Estimated by a model fitted to DFT

According to ML-r2SCAN+rVV10, Fm-3m Au(100) on Fm-3m CdF2(110) (remark: this method failed a lab check: work of separation) has a work of separation of 0.8 J/m².
At the ML-r2SCAN+rVV10 level, B-terminated MoB$_{2}$(0001) (rhombohedral MoB$_{2}$ structure) with a Mo(110) overlayer (remark: this method has passed no lab check, and failed one on pairs that react) shows a work of separation of 4.8 J/m².
At the ML-r2SCAN+rVV10 level, P6$_{3}$/mcm Mn$_{5}$Ge$_{3}$(10$\bar{1}$0) grown on Fm$\bar{3}$m Ni(110) shows a work of separation of 3.51 J/m².
According to ML-r2SCAN+rVV10, Pm$\bar{3}$m Ba$_{3}$SnO(111) grown on P6$_{3}$/mmc Hf$_{2}$S(0001) has a work of separation of 2.17 J/m².
At the ML-r2SCAN+rVV10 level, P6$_{3}$/mmc Sr(0001) grown on Im$\bar{3}$m Fe(110) shows a work of separation of 2.25 J/m².
According to ML-r2SCAN+rVV10, MgWO$_{4}$($\bar{1}$11) (wolframite structure) with a TiN(001) overlayer (remark: this method failed a lab check: a work of adhesion's change between two substrates) has a work of separation of 1.06 J/m².
According to ML-r2SCAN+rVV10, Cmmm Nb$_{5}$B$_{6}$(010) grown on Fm$\bar{3}$m CdF$_{2}$(111) (remark: this method failed a lab check: work of separation) has a work of separation of 2.17 J/m².
According to ML-r2SCAN+rVV10, Pna2$_{1}$ ZnCl$_{2}$(010) grown on I$\bar{4}$2d CuAlS$_{2}$(110) has a work of separation of 0.71 J/m².
At the ML-r2SCAN+rVV10 level, R$\bar{3}$m Pt$_{2}$Te$_{3}$(0001) grown on Cmcm TlI(010) (remark: this method failed a lab check: work of separation) shows a work of separation of 0.32 J/m².
According to ML-r2SCAN+rVV10, P2/c ScNbO$_{4}$(110) grown on I4/mcm Ba$_{3}$SiO$_{5}$(112) has a work of separation of 1.18 J/m².
According to ML-r2SCAN+rVV10, Immm LiC(101) on Fm-3m CaF2(111) has a work of separation of 0.42 J/m².
At the ML-r2SCAN+rVV10 level, Pm-3m Sc3InN(100) on Fm-3m NbN(100) shows a work of separation of 3.91 J/m².
At the ML-r2SCAN+rVV10 level, P4/mmm CoPt(100) grown on I$\bar{4}$2m Cu$_{2}$CdGeTe$_{4}$(001) (remark: this method failed a lab check: work of separation) shows a work of separation of 2.23 J/m².
At the ML-r2SCAN+rVV10 level, P$\bar{3}$m1 SrZn$_{2}$P$_{2}$(0001) grown on Cmc2$_{1}$ HfGeTe$_{4}$(010) shows a work of separation of 0.28 J/m².
At the ML-r2SCAN+rVV10 level, P$\bar{3}$m1 PtTe$_{2}$(0001) grown on P$\bar{1}$ Bi$_{4}$O$_{7}$(010) (remark: this method failed a lab check: work of separation) shows a work of separation of 0.28 J/m².
At the ML-r2SCAN+rVV10 level, P6$_{3}$/mmc Zr(0001) grown on P$\bar{3}$m1 La$_{2}$O$_{3}$(0001) (remark: this method failed a lab check: work of separation) shows a work of separation of 1.75 J/m².
According to ML-r2SCAN+rVV10, Pnma SrHfO$_{3}$(010) grown on P2$_{1}$/c NdSe$_{2}$(100) has a work of separation of 1.03 J/m².
At the ML-r2SCAN+rVV10 level, P6$_{3}$/mcm Zr$_{5}$Si$_{3}$(10$\bar{1}$0) grown on Fm$\bar{3}$m Ir(100) shows a work of separation of 6.15 J/m².
At the ML-r2SCAN+rVV10 level, Fm$\bar{3}$m Cu(100) grown on Pnma SrH$_{2}$(100) (remark: this method failed a lab check: work of separation) shows a work of separation of 1.51 J/m².
At the ML-r2SCAN+rVV10 level, Fd$\bar{3}$m ZrMo$_{2}$(111) grown on P6$_{3}$mc BeO(0001)A (remark: this method failed a lab check: work of separation) shows a work of separation of 2.91 J/m².
According to ML-r2SCAN+rVV10, P21/m HfTe3(001) on Fm-3m VN(100) has a work of separation of 1.07 J/m².
At the ML-r2SCAN+rVV10 level, B-terminated ScB$_{2}$(11$\bar{2}$1) (aluminium diboride structure) with a Sr(111) overlayer (remark: this method has passed no lab check, and failed one on pairs that react) shows a work of separation of 2.22 J/m².
According to ML-r2SCAN+rVV10, P63mc ZnO(10-10) on I4/mmm K2HgO2(001) has a work of separation of 0.45 J/m².
At the ML-r2SCAN+rVV10 level, P3$_{2}$21 SiO$_{2}$(10$\bar{1}$0) grown on Fm$\bar{3}$m AgBr(100) shows a work of separation of 1.14 J/m².